# Values estimated by a neural network for known or invented materials (not simulated directly)

ML-DFT-r2SCAN run on Ba8Ca16Ag7Bi (P2/m) finished: stiffness matrix element C44 = 9.8 GPa
ML-DFT-r2SCAN run on LuCoSi2 (Cmcm) finished: stiffness matrix element C44 = 74.0 GPa
ML-r2SCAN+rVV10 run on CaGa2Te4 (I422) finished: stiffness matrix element C44 = 14.7 GPa
ML-DFT-r2SCAN run on W3Rh (R-3m) finished: stiffness matrix element C44 = 132.3 GPa
ML-DFT-r2SCAN run on Ca13Pd2 (P-1) finished: stiffness matrix element C44 = 12.4 GPa
ML-DFT-r2SCAN run on BeRh2Ir2 (Immm) finished: stiffness matrix element C44 = 163.5 GPa
ML-DFT-r2SCAN run on AlVCrMoAs2 (P-1) finished: stiffness matrix element C44 = 88.8 GPa
ML-DFT-r2SCAN run on AgNbS2 (P63/mmc) finished: stiffness matrix element C44 = 9.3 GPa